compound  space group  case  method  work function [eV]
MnCoSi  Pnma, No. 62  (001)-oriented surface  ML-DFT (r2SCAN)  4.2
Ag3As2  P3, No. 143  (10-11)-oriented surface  ML-r²SCAN+rVV10  4.8
HfNb2C  Cmmm, No. 65  (132)-oriented surface  ML-DFT (r2SCAN)  4.0
Zr2NiSb2  P63/mmc, No. 194  (11-24)-oriented surface  ML-DFT (r2SCAN)  4.1
Ni3Ir8  C2/m  (112) surface  ML-DFT (r2SCAN)  5.4
Ca3Ag4Si3  P21/c, No. 14  (001)-oriented surface  ML-DFT (r2SCAN)  3.5
CrZrP3  R32, No. 155  (01-12)-oriented surface  ML-DFT (r2SCAN)  4.8
ordered Mg4.5Zn0.5Ga  P4/mmm, No. 123  (100)-oriented surface  ML-DFT (PBEsol)  3.7
Y3Pt3Zn  Cmcm  (010) surface  ML-DFT (r2SCAN)  3.0
V6ReTc  I4/mmm, No. 139  (101)-oriented surface  ML-DFT (r2SCAN)  3.9
Pd10Te3  R-3m, No. 166  (11-26)-oriented surface  ML-r²SCAN+rVV10  4.7
Ta5Ga15Ni9Pt3  P42/mmc, No. 131  (001)-oriented surface  ML-DFT (r2SCAN)  4.6
In5N4  R-3m  (0001) surface  ML-DFT (r2SCAN)  4.1
CaSn3O(PO4)3  P21/m, No. 11  (100)-oriented surface  ML-DFT (r2SCAN)  5.5
Sc2ZrTaRu4  R-3m, No. 166  (01-12)-oriented surface  ML-DFT (r2SCAN)  3.5
Hf3SnC  Cm  (010) surface  ML-DFT (r2SCAN)  4.0